Machine-learning estimates, not calculations

Formula, Case, Theory, Remark, Result
monoclinic HfO2, Fe on Hf's site next to a vacancy of O, ML-predicted HSE06, shallow levels aren't counted, thermodynamic charge transition level (-1/-2) from the valence band 4.64 eV
4H-SiC, first-neighbour pair formed by the Sn-on-C substitution and Pt substituting for Si, surrogate HSE06, shallow levels aren't counted, charge transition level (-1/-2) below the conduction band minimum 0.52 eV